Machine-learning estimates, not calculations

HfSiO$_4$ (I4$_1$/amd), Cu$_\text{Si}$–V$_\text{Si}$ complex by ML-estimated HSE06 (remark: shallow levels aren't counted) => ε(6-/7-) − E$_v$ 4.74 eV
4H-SiC, B$_\text{Si}$–Bi$_\text{C}$ complex by surrogate HSE06 => binding energy of the complex (positive if bound) for B$_\text{Si}^{0}$ + Bi$_\text{C}^{2+}$ -> (B$_\text{Si}$-Bi$_\text{C}$)$^{2+}$ 2.42 eV
zincblende GaAs (F-43m), Ti$_\text{Ga}$–O$_\text{i}$ complex by estimated HSE06 (remark: shallow levels aren't counted) => ε(+/0) − E$_v$ 0.75 eV
α-Al2O3 (R-3c), Ge on Al's site next to Mn on Al's site by ML-estimated HSE06 (remark: shallow levels aren't counted) => ε(2+/+) − E$_v$ 1.76 eV
AlN (P6$_3$mc), germanium hopping between interstitial positions, wurtzite, q = -2 by ML-estimated r2SCAN => migration barrier 1.64 eV
bixbyite In2O3 (Ia-3), W on In's site next to interstitial Na by ML-predicted HSE06 (remark: shallow levels aren't counted) => ε(4+/3+) − E$_v$ 2.23 eV
zincblende BN, molybdenum dopant on a boron site adjacent to vanadium in an interstitial position by estimated HSE06 => binding energy of the complex (positive if bound) for Fermi energy at the conduction band edge 2.65 eV
HfZrO$_4$ (Pc), Zn$_\text{Hf}$–F$_\text{i}$ complex, an ordered alloy by estimated HSE06 (remark: shallow levels aren't counted) => ε(-/3-) − E$_v$ 1.75 eV